Machine-learning estimates for possibly hypothetical materials (not simulated directly):

Mg3AgBi2 in P4/mmm / ML-r2SCAN / elastic constant C66 12.8 GPa
LiNi2PdN in P4/mmm / ML-r2SCAN / elastic constant C66 55.3 GPa
Y2Zn2O5 in Pnma / ML-r2SCAN / elastic constant C66 53.7 GPa
Ag2SiSe2Te in Cmc21 / ML-r2SCAN+rVV10 and r2SCAN / elastic constant C66 12.7 GPa
LaY2Ni2C2N3 in I4/mmm / ML-r2SCAN / elastic constant C66 104.0 GPa
Pd4Au3In in P4/mmm / ML-r2SCAN / elastic constant C66 41.2 GPa
Ta2Nb4V in P-1 / ML-r2SCAN / elastic constant C66 41.6 GPa
Sr4PdPt3 in Pmm2 / ML-r2SCAN / elastic constant C66 28.2 GPa
Ru4Ge3 in Pnma / ML-r2SCAN / elastic constant C66 97.8 GPa
Zn4Ni5 in I4/mmm / ML-r2SCAN / elastic constant C66 40.3 GPa
W6Mn23 in I-4 / ML-r2SCAN / elastic constant C66 87.2 GPa
Ca2Ni4SiP3 in P4mm / ML-r2SCAN / elastic constant C66 56.6 GPa
MnMg2Pd6 in C2/m / ML-r2SCAN / elastic constant C66 73.1 GPa
Ca6Sb3P in P21/c / ML-r2SCAN+rVV10 / elastic constant C66 19.2 GPa
K4SrRh2F14 in P-1 / ML-r2SCAN / elastic constant C66 15.2 GPa
Cd2CoPdO6 in P-1 / ML-r2SCAN+U / elastic constant C66 51.6 GPa
VAgN in Imm2 / ML-r2SCAN / elastic constant C66 64.4 GPa
LaPtIn3 in I4mm / ML-r2SCAN / elastic constant C66 29.0 GPa
SrMn3Al9 in C2/m / ML-r2SCAN / elastic constant C66 61.1 GPa
Hf2Ca in Pmmm / ML-r2SCAN / elastic constant C66 29.7 GPa
Y2NbTe4 in C2/m / ML-r2SCAN+rVV10 / elastic constant C66 30.0 GPa
Sr3Al2SnGe in Imm2 / ML-r2SCAN / elastic constant C66 35.1 GPa
CuBe7Al in I4_1md / ML-r2SCAN / elastic constant C66 105.4 GPa
LaMg6Ge2 in P4/mmm / ML-r2SCAN / elastic constant C66 37.5 GPa